Machine-learning estimates, not calculations

[ML-predicted r2SCAN+rVV10] NaCl-type ThGe(100) on a rhombohedral CuFeO2(01-12) substrate (remark: this method failed a lab check: work of separation): ideal work of separation (W_sep) = 1.48 J/m2
[ML-predicted r2SCAN+rVV10] fcc Al(100) on a fcc Pd(111) substrate: ideal work of separation (W_sep) = 4.75 J/m2